crystal	symmetry	case	theory	remark	result
(121)-oriented Nb<sub>3</sub>Si surface	P4<sub>2</sub>/n, #86	-	ML-r2SCAN+rVV10	-	workfunction 3.98 eV
Hg<sub>0.25</sub>Mg<sub>0.75</sub>S<sub>0.5625</sub>Te<sub>0.4375</sub>/ZnTe interface, (110) orientation, at the in-plane lattice constant of ZnTe	-	-	ML-HSE06 + SOC	this method failed a lab check	electron barrier from the first layer into the second layer 0.90 eV
GaTa4Te8	F-43m	(100) surface	an ML model of the study of adsorption in HSE06 (starting from r2SCAN's structures)	-	H adsorption energy (HSE06) -0.13 eV
β-Al<sub>0.5</sub>In<sub>0.25</sub>Ga<sub>1.25</sub>O<sub>3</sub>/β-Al<sub>1.25</sub>In<sub>0.5</sub>Ga<sub>0.25</sub>O<sub>3</sub> interface, (001) orientation, at the in-plane lattice constant of β-Ga<sub>2</sub>O<sub>3</sub>	-	-	an ML model of a dielectric-dependent hybrid + SOC	this method failed a lab check	hole barrier from the first layer into the second layer 0.18 eV
LaBi<sub>7</sub>Pt<sub>6</sub>O<sub>24</sub>	P1, #1	-	ML-HSE06	-	low-frequency dielectric constant 29.6
orthorhombic CaNb<sub>2</sub>O<sub>4</sub>(010)/cubic PtP<sub>2</sub>(100) stack	-	-	ML-r2SCAN+rVV10	this method failed a lab check	work of separation W<sub>sep</sub> 1.28 J/m2
SiO<sub>2</sub>/HfO<sub>2</sub> (amorphous, oxide dipole layer with Tl/Sr = 75/25)	-	-	ML-r²SCAN	a learned potential made the glass; this method failed a lab check; the HfO2 is largely crystalline	shift in threshold voltage -1.179 V
Rb<sub>3</sub>U<sub>2</sub>PuS<sub>6</sub>	C2/m, #12	-	ML-r²SCAN	-	estimated electronic band gap 0.00 eV
KMgP3O9	P-6c2	Co on Mg's site	ML-r2SCAN with HSE06 band edges	further charges may be stable	(0/-1) charge transition level above the VBM 5.74 eV
rhombohedral BaTiO<sub>3</sub>(11-20)/orthorhombic Rb<sub>2</sub>PtS<sub>2</sub>(013)	-	-	ML-r2SCAN+rVV10 with HSE06 band edges	-	hole barrier from the film into the substrate -2.58 eV
ZnTiSb2O8	P2	(101) surface	ML-r²SCAN	-	E<sub>ads</sub>(S) from r2SCAN 0.44 eV
interface between TiC and diamond(110)	-	-	ML-r²SCAN	-	interfacial energy γ 3.78 J/m2
KNbO<sub>3</sub>/CaHf<sub>0.5</sub>Sn<sub>0.5</sub>O<sub>3</sub> interface, (001) orientation, at the in-plane lattice constant of NdScO<sub>3</sub>	-	-	an ML model of a dielectric-dependent hybrid + SOC	this method failed a lab check	hole barrier from the first layer into the second layer 0.77 eV
amorphous In64Te17Al10Mg9 oxide	-	-	ML-r²SCAN	a learned potential made the glass	zero-frequency dielectric constant 15.4
HoLaRh4	F-43m	(100) surface	ML-r²SCAN	-	E<sub>ads</sub>(F) from r2SCAN -2.42 eV
crystalline Mo<sub>3</sub>Ta/amorphous Al<sub>2</sub>O<sub>3</sub> interface	-	-	ML-r²SCAN	a learned potential made the glass	unrelaxed work of adhesion 2.44 J/m2
MgAu<sub>2</sub>SnS<sub>4</sub>	P2, #3	-	ML-r²SCAN	-	high-frequency dielectric constant ε<sub>∞</sub> 6.12
crystalline Hf<sub>3</sub>TaC<sub>4</sub>/amorphous HfO<sub>2</sub> interface	-	-	ML-r²SCAN	a learned potential made the glass	unrelaxed work of adhesion 1.99 J/m2
Hg<sub>3</sub>O<sub>2</sub>(SO<sub>4</sub>)	P3<sub>1</sub>, #144	-	ML-HSE06	-	high-frequency dielectric constant ε<sub>∞</sub> 3.84
Er<sub>12</sub>Sc<sub>4</sub>Ga<sub>24</sub>Pt<sub>7</sub>Rh<sub>21</sub>	R-3m, #166	-	ML-r²SCAN	4f levels left out	estimated electronic band gap 0.00 eV
cubic ScPt<sub>3</sub>(100)/half-Heusler LiAlGe(110) stack	-	-	ML-r2SCAN+rVV10	this method failed a lab check	work of separation W<sub>sep</sub> 3.45 J/m2
TlMoOCl4	Cc	-	ML-HSE06	-	estimated electronic band gap 1.59 eV
Na<sub>3</sub>AlCr<sub>2</sub>S<sub>6</sub>	C2/m, #12	-	ML-r2SCAN+rVV10	-	isotope-pure κ<sub>ph</sub> at T = 300 K, averaged over directions (BTE, r2SCAN) 5.8 W/(m·K)
(110)-oriented KBaV<sub>2</sub>SbO<sub>8</sub> surface	F-43m, #216	from the bulk band edges	ML-HSE06	-	ionization potential 7.08 eV